Values estimated by a neural network for known or invented materials

Task: estimate the ML-r2SCAN+rVV10 with HSE06 band edges result for Rh(111)/BaZnO₂(011̄2) (remark: this method failed a lab check).
Answer: electron barrier 1.83 eV

Task: estimate the ML-r2SCAN+rVV10 with HSE06 band edges result for Fd-3m YPt2(110) on R-3m Cs2O(0001) (remark: this method failed a lab check).
Answer: electron barrier 1.26 eV

Task: estimate the ML-r2SCAN+rVV10 with HSE06 band edges result for P-62m Yb3Si5(10-10) on I-4m2 KGa3(112) (remark: this method failed a lab check).
Answer: electron barrier 0.42 eV

Task: estimate the ML-r2SCAN+rVV10 with HSE06 band edges result for Rh(111)/Li₂PdO₂(001) (remark: this method failed a lab check).
Answer: electron barrier 1.54 eV

Q: What does ML-r2SCAN+rVV10 with HSE06 band edges give for TiN(100)/BaSb₂O₆(112̄0) (remark: this method failed a lab check)?
A: The electron barrier is 0.87 eV.

Task: estimate the ML-r2SCAN+rVV10 with HSE06 band edges result for Pm-3m YPd3(110) on P63/mmc CaIn2P2(0001) (remark: this method failed a lab check).
Answer: electron barrier 1.15 eV

Task: estimate the ML-r2SCAN+rVV10 with HSE06 band edges result for PrMg₂(100)/CaSe(100) (remark: this method failed a lab check; 4f levels left out).
Answer: electron barrier 0.42 eV

Task: estimate the ML-r2SCAN+rVV10 with HSE06 band edges result for Ru₂B₃(101̄2)/Nb₂O₅(100) (remark: this method failed a lab check).
Answer: electron barrier 0.50 eV

Q: What does ML-r2SCAN+rVV10 with HSE06 band edges give for Fm-3m Ir(111) on Cmce BaB2Se6(001) (remark: this method failed a lab check)?
A: The electron barrier is 1.52 eV.

Task: estimate the ML-r2SCAN+rVV10 with HSE06 band edges result for Co₂FeSi(100)/OsSb₂(010) (remark: this method failed a lab check).
Answer: electron barrier 0.04 eV

Task: estimate the ML-r2SCAN+rVV10 with HSE06 band edges result for ZrS(001)/BaNiF₆(112̄0) (remark: this method failed a lab check).
Answer: electron barrier 0.48 eV

Task: estimate the ML-r2SCAN+rVV10 with HSE06 band edges result for Pm-3m ScAl3(111) on R-3m YOF(0001) (remark: this method failed a lab check).
Answer: electron barrier 2.31 eV

Task: estimate the ML-r2SCAN+rVV10 with HSE06 band edges result for TaTe₂(201̄)/ScF₃(110) (remark: this method failed a lab check).
Answer: electron barrier 1.75 eV

Q: What does ML-r2SCAN+rVV10 with HSE06 band edges give for Ta₂N(101̄0)/AlGaN₂(100) [wurtzite (11-20)] (remark: this method failed a lab check)?
A: The electron barrier is 1.76 eV.

Q: What does ML-r2SCAN+rVV10 with HSE06 band edges give for I4/mmm In(001) on Imm2 SrSi6N8(010) (remark: this method failed a lab check)?
A: The electron barrier is 2.33 eV.

Q: What does ML-r2SCAN+rVV10 with HSE06 band edges give for P63/mmc Ti2AlC(0001) on I-42m NiSi3P4(100) (remark: this method failed a lab check)?
A: The electron barrier is 0.55 eV.

Q: What does ML-r2SCAN+rVV10 with HSE06 band edges give for ZrTe₂(0001)/AgGaS₂(101) (remark: this method failed a lab check)?
A: The electron barrier is 1.38 eV.

Task: estimate the ML-r2SCAN+rVV10 with HSE06 band edges result for Pm-3m FeNi3(111) on P4/nmm BiOF(001) (remark: this method failed a lab check).
Answer: electron barrier 0.77 eV

Task: estimate the ML-r2SCAN+rVV10 with HSE06 band edges result for P63/mmc Ho(0001) on Fm-3m SnF3(110) (remark: this method failed a lab check; 4f levels left out).
Answer: electron barrier 0.91 eV

Task: estimate the ML-r2SCAN+rVV10 with HSE06 band edges result for LaBi(100)/trigonal La₂O₃(0001) (remark: this method failed a lab check).
Answer: electron barrier 1.71 eV

Q: What does ML-r2SCAN+rVV10 with HSE06 band edges give for LaRu₂(100)/Sm₂O₂Se(011̄1) (remark: this method failed a lab check; 4f levels left out)?
A: The electron barrier is 0.97 eV.

Q: What does ML-r2SCAN+rVV10 with HSE06 band edges give for PdCoO₂(0001)/SrMg₂Bi₂(0001) (remark: this method failed a lab check)?
A: The electron barrier is 0.29 eV.

Task: estimate the ML-r2SCAN+rVV10 with HSE06 band edges result for Im-3m Fe(100) on Cmcm InVO4(011) (remark: this method failed a lab check).
Answer: electron barrier 1.05 eV

Task: estimate the ML-r2SCAN+rVV10 with HSE06 band edges result for Ho(101̄0)/CaCO₃(101̄4) (remark: this method failed a lab check; 4f levels left out).
Answer: electron barrier 1.79 eV